formula & space group & theory & elastic constant (C66) [GPa] \\
\hline
SrBi$_2$Se$_4$ & Pnma & ML-r2SCAN+rVV10 & 24.0 \\
Nb7Ga & P4/mmm & ML-DFT (r2SCAN) & 44.0 \\
Ba$_4$SrGaSb$_3$Te & Cm & ML-DFT (r2SCAN) & 16.9 \\
RbGdNb$_2$O$_7$ & P4/mmm & ML-DFT (r2SCAN) & 65.5 \\